Machine-learning estimates, not calculations

Pt(100) covered by HfIr3(100)
functional: surrogate r2SCAN+rVV10
work of separation: 6.79 J/m²

NaInSe2(10-14) covered by ScSe(100)
functional: surrogate r2SCAN+rVV10
remark: this method failed a lab check: work of separation
work of separation: 0.76 J/m²

AuSn(10-11) covered by Mo3B2(100)
functional: surrogate r2SCAN+rVV10
work of separation: 3.36 J/m²

Cu(100) covered by Nb3B2(100)
functional: surrogate r2SCAN+rVV10
work of separation: 3.27 J/m²

Ag2MoO4(111) covered by RhSi(111)
functional: surrogate r2SCAN+rVV10
remark: this method failed a lab check: work of separation
work of separation: 1.45 J/m²

AuSn(0001) covered by WC(11-20)
functional: surrogate r2SCAN+rVV10
work of separation: 2.79 J/m²

RbLaO2(0001) covered by BiOCl(001)
functional: surrogate r2SCAN+rVV10
work of separation: 0.26 J/m²

Fm-3m NaCl(100) on Fd-3m MgIn2S4(100)
functional: surrogate r2SCAN+rVV10
work of separation: 0.21 J/m²

TbHg(111) covered by YbIn(111)
functional: surrogate r2SCAN+rVV10
work of separation: 2.81 J/m²

CdO(100) covered by BaO(100)
functional: surrogate r2SCAN+rVV10
work of separation: 0.71 J/m²

MgGeP2(001) covered by Cu2S(101)
functional: surrogate r2SCAN+rVV10
work of separation: 0.92 J/m²

Fm-3m Au(111) on I4/mcm Mo2B(001)
functional: surrogate r2SCAN+rVV10
work of separation: 3.64 J/m²